## Na₂PuIn₂Ge₃ in Pnma
ML-DFT (r2SCAN) results
universal anisotropy index: 0.31

## Sr2LiAl3Cd3Ag4 in P4/mmm
ML-DFT (r2SCAN) results
universal anisotropy index: 1.57

## PuH₂CP₂O₆ in C2/m
ML-DFT (r2SCAN) results
universal anisotropy index: 1.74

## Ca₈In₄Co₃CuGe₁₂Rh₁₂ in P3m1
ML-DFT (r2SCAN) results
universal anisotropy index: 0.237

## Ni₂Cu₃Ge in Fd3̄m
ML-DFT (r2SCAN) results
universal anisotropy index: 0.49

## Mo₂FeAl in Immm
ML-DFT (r2SCAN) results
universal anisotropy index: 0.48

## Ag₂PoSe₂ in C2/m
ML-r²SCAN+rVV10 results
universal anisotropy index: 3.7

## K₂Cu₅Si₂Ge₂O₁₄ in P1̄
ML-DFT (r2SCAN) results
universal anisotropy index: 1.95

## In₇VN₈ in Fm3̄m
ML-DFT (r2SCAN) results
universal anisotropy index: 0.070

## GdNiP₂ in Amm2
ML-DFT (r2SCAN) results
universal anisotropy index: 0.151

## In₂Ga₂Si₂AsN₄ in P1̄
ML-r²SCAN+rVV10 results
universal anisotropy index: 3.3

## Y₃ZrIr₄ in P4/mmm
ML-DFT (r2SCAN) results
universal anisotropy index: 0.36

## NdZr₃Al₄ in P6₃/mmc
ML-DFT (r2SCAN) results
universal anisotropy index: 0.090

## BaCu₂SiS₄ in I222
ML-DFT (r2SCAN) results
universal anisotropy index: 0.87

## Ti₃Be₃Pb₂N₆O₂₆ in C2/c
ML-DFT (r2SCAN) results
universal anisotropy index: 0.72

## Ca2IrO4 in I41/acd
ML-DFT (r2SCAN) results
universal anisotropy index: 1.31

## Nb₅CrTa₄ in P4/mmm
ML-DFT (r2SCAN) results
universal anisotropy index: 0.34

## TaW₃P₂C₂ in Amm2
ML-DFT (r2SCAN) results
universal anisotropy index: 0.38

## La₂CuBi₃ in P3̄m1
ML-r²SCAN+rVV10 results
universal anisotropy index: 1.16

## Y₅Ag₄Zn in P4/mmm
ML-DFT (r2SCAN) results
universal anisotropy index: 0.114

## Hf₆GaBi₂ in I422
ML-DFT (r2SCAN) results
universal anisotropy index: 0.187

## Pd₁₂CuAu₃ in Pm
ML-DFT (r2SCAN) results
universal anisotropy index: 0.99

## Ni₂MnZn in P6̄
ML-DFT (r2SCAN) results
universal anisotropy index: 1.06

## CaMg₆Al₂ in P4/mmm
ML-DFT (r2SCAN) results
universal anisotropy index: 2.00